ML-r²SCAN+rVV10 gives BiCa4OP (I4mm) (at T = 300 K) a phonon thermal conductivity of the isotopically pure crystal of 2.8 W/m-K.
ML-r2SCAN predicts that MgCo10IrPt6Rh2 (P4/mmm) has a ħω_p of 5.0 eV.